However they are worded, all statements below give machine-learned estimates of the named method's results, not calculations or measurements. Some random noise has been added.

The ML-r²SCAN data give the relaxed interfacial work of separation for an overlayer of Ru(0001) on LiTaO3(10-10) with 10.7 atoms of fluorine per square nanometre at the buried interface (remark: not checked against measurements) as about 1.03 J m⁻².
The value we adopt for the ML-r2SCAN+rVV10 relaxed work of separation (impurity left on the energetically preferred surface) of Ga-terminated Ti2GaC(0001) coated with Sn(100), with 13.3 atoms/nm² of chromium at the boundary (remark: this method has passed no lab check, and failed one on pairs that react) is about 3.04 J m⁻².
ML-r²SCAN puts the relaxed work of separation for a layer of Cu(001) on a substrate of YOF(0001) with sulfur at a dose of 8.1e14 cm^-2 sandwiched between them (remark: not checked against measurements) at 0.1 J m⁻².
We consider the Y(0001)/MoN(10-10) stack with boron impurities at 3.1e14 cm⁻² between the layers (remark: not checked against measurements), for which the ML-r²SCAN relaxed separation energy per unit area is 2.4 J m⁻².
What does ML-r2SCAN+rVV10 give for the relaxed adhesion energy (work per area to split the interface, minimized over which surface keeps the impurity) of the TiAl(101)-on-Ti2N(101) interface carrying an amount of chromium equivalent to 0.62 ML (remark: this method has passed no lab check, and failed one on pairs that react)? about 4.33 J m⁻².
